{"formula": "interface of Al₀.₆₂₅In₀.₃₇₅As with Al₀.₅In₀.₅As, (001) orientation, at the in-plane lattice constant of In₀.₆₂₅Al₀.₃₇₅As", "xc": "ML-HSE06 + spin-orbit coupling", "remark": "this method failed a lab check", "hole barrier from the first layer into the second [eV]": 0.00}
{"formula": "interface of Ga₀.₇₅Al₀.₂₅N with In₀.₂₅Al₀.₄₃₇₅Ga₀.₃₁₂₅N, (0001) orientation, at the in-plane lattice constant of Al₀.₀₆₂₅Ga₀.₉₃₇₅N", "xc": "ML-HSE06 + spin-orbit coupling", "remark": "this method failed a lab check", "hole barrier from the first layer into the second [eV]": -0.17}
{"formula": "In0.5Ga0.5P/Al0.8125Ga0.1875As0.375Sb0.625 on InP(001)", "xc": "ML-HSE06 + spin-orbit coupling", "remark": "this method failed a lab check", "hole barrier from the first layer into the second [eV]": -0.46}
{"formula": "interface of Ga₀.₅In₀.₅P with MgS, (110) orientation, at the in-plane lattice constant of Ge", "xc": "ML-HSE06 + spin-orbit coupling", "remark": "this method failed a lab check", "hole barrier from the first layer into the second [eV]": 2.14}
{"formula": "interface of Ga₀.₁₂₅In₀.₈₇₅As with Mg₀.₇₅Hg₀.₂₅Se, (001) orientation, at the in-plane lattice constant of Zn₀.₃₁₂₅Cd₀.₆₈₇₅Se", "xc": "ML-HSE06 + spin-orbit coupling", "remark": "this method failed a lab check", "hole barrier from the first layer into the second [eV]": 1.19}
{"formula": "Al0.1875Ga0.8125As/GaAs on InP(001)", "xc": "ML-HSE06 + spin-orbit coupling", "remark": "this method failed a lab check", "hole barrier from the first layer into the second [eV]": -0.11}
{"formula": "GaAs0.4375Sb0.5625/Zn0.8125Mg0.1875Se on InAs0.3125P0.6875(110)", "xc": "ML-HSE06 + spin-orbit coupling", "remark": "this method failed a lab check", "hole barrier from the first layer into the second [eV]": 1.44}
{"formula": "interface of Ga₀.₃₁₂₅Al₀.₆₈₇₅Sb with MgS₀.₁₂₅Se₀.₃₁₂₅Te₀.₅₆₂₅, (001) orientation, at the in-plane lattice constant of In₀.₅₅Ga₀.₄₅As", "xc": "ML-HSE06 + spin-orbit coupling", "remark": "this method failed a lab check", "hole barrier from the first layer into the second [eV]": 1.58}
{"formula": "AlAs/Al0.8125Ga0.1875As0.75Sb0.25 on In0.375Al0.625As(001)", "xc": "ML-HSE06 + spin-orbit coupling", "remark": "this method failed a lab check", "hole barrier from the first layer into the second [eV]": -0.36}
{"formula": "interface of GaP with GaAs, (001) orientation, at the in-plane lattice constant of Al₀.₅₆₂₅Ga₀.₄₃₇₅As", "xc": "ML-HSE06 + spin-orbit coupling", "remark": "this method failed a lab check", "hole barrier from the first layer into the second [eV]": -0.27}
{"formula": "interface of Al₀.₄₃₇₅In₀.₅₆₂₅P with AlSb₀.₁₈₇₅As₀.₈₁₂₅, (110) orientation, at the in-plane lattice constant of Ge", "xc": "ML-HSE06 + spin-orbit coupling", "remark": "this method failed a lab check", "hole barrier from the first layer into the second [eV]": -0.55}
{"formula": "interface of ZnS with Ga₀.₆₈₇₅In₀.₃₁₂₅P, (001) orientation, at the in-plane lattice constant of GaP", "xc": "ML-HSE06 + spin-orbit coupling", "remark": "this method failed a lab check", "hole barrier from the first layer into the second [eV]": -1.18}
{"formula": "GaSb/In0.75Al0.25As0.5P0.5 on GaSb(001)", "xc": "ML-HSE06 + spin-orbit coupling", "remark": "this method failed a lab check", "hole barrier from the first layer into the second [eV]": 0.72}
{"formula": "interface of Al₀.₈₇₅In₀.₁₂₅N with Ga₀.₉₃₇₅Al₀.₀₆₂₅N, (101̄0) orientation, at the in-plane lattice constant of GaN", "xc": "ML-HSE06 + spin-orbit coupling", "remark": "this method failed a lab check", "hole barrier from the first layer into the second [eV]": -0.40}
{"formula": "interface of Mg₀.₆₈₇₅Cd₀.₃₁₂₅Se with Hg₀.₆₈₇₅Zn₀.₁₂₅Cd₀.₁₈₇₅S, (001) orientation, at the in-plane lattice constant of InP", "xc": "ML-HSE06 + spin-orbit coupling", "remark": "this method failed a lab check", "hole barrier from the first layer into the second [eV]": -0.40}
{"formula": "interface of GaSb₀.₅As₀.₅ with Al₀.₀₆₂₅In₀.₉₃₇₅As, (001) orientation, at the in-plane lattice constant of InSb", "xc": "ML-HSE06 + spin-orbit coupling", "remark": "this method failed a lab check", "hole barrier from the first layer into the second [eV]": 0.40}